Bi3Os deposited on Al2O3 by ML-r²SCAN (remark: a learned potential made the glass) → rigid work of separation 0.1 J/m²
Zr3Pd deposited on Al2O3, with 2 O/nm² at the interface by ML-r²SCAN (remark: a learned potential made the glass) → rigid work of separation 3.2 J/m²
crystalline TiWN2 deposited on ZrO2 by ML-r²SCAN (remark: a learned potential made the glass) → rigid work of separation 2.5 J/m²
Ge3Si deposited on ZrO2, with 7 O/nm² at the interface by ML-r²SCAN (remark: a learned potential made the glass) → rigid work of separation 2.7 J/m²